Surrogate-model predictions

bixbyite In2O3, complex of Ga substituting for In and substitutional Y on the In sublattice / surrogate HSE06 (remark: shallow levels aren't counted) / E_C − ε(+1/0): 2.26 eV
germanium, nearest-neighbour configuration of substitutional As on the Ge site and interstitial K / estimated HSE06 (remark: shallow levels aren't counted) / transition level below conduction band (+2/0): 0.19 eV